# ML estimates for materials that may not exist

Task: estimate the ML-HSE result for ZnLi6S4 in P6_3mc, No. 186.
Answer: ε_∞ 3.88

Task: estimate the ML-HSE result for VCuCs2O4 in C2/m, No. 12.
Answer: ε_∞ 3.04

Task: estimate the ML-HSE result for AlScSrSiO6 in C2, No. 5.
Answer: ε_∞ 2.96

Q: What does ML-HSE give for H20PdC13N5ClO7 in P1?
A: The ε_∞ is 2.63.